Task: estimate the ML-DFT-r2SCAN result for the (211) surface of Hf5Ga4 (space group I4/mmm).
Answer: work function φ 4.02 eV

Q: What does ML-r2SCAN+rVV10 give for PbSn2Te3 (space group P-3m1, No. 164)?
A: The hole mass is 0.120 m0.

Task: estimate the ML-DFT-r2SCAN result for the (130) surface plane of Ca7In2O10 (space group Cmcm, No. 63).
Answer: ionization potential (IP) 4.28 eV

Q: What does ML-DFT-r2SCAN give for CaNiGa (space group C2, No. 5)?
A: The ħω_p is 3.12 eV.

Task: estimate the ML-r2SCAN+rVV10 result for Zn4MnS5 (space group P3m1, No. 156).
Answer: electron effective mass 1.93 m0

Q: What does ML-DFT-r2SCAN give for non-crystalline Cu6H46La43Zr5 (ρ = 1.956 g/cm³) (remark: a learned potential made the glass)?
A: The total dielectric constant (electronic + ionic) is 16.6.

Task: estimate the ML-DFT-r2SCAN result for the (051) surface of Cu24Ge7Sb (space group Imm2).
Answer: r²SCAN adsorption energy of H -0.43 eV

Q: What does ML-r2SCAN+rVV10 give for Y6MgTe3S2 (space group C2/m, No. 12)?
A: The ħω_p is 2.59 eV.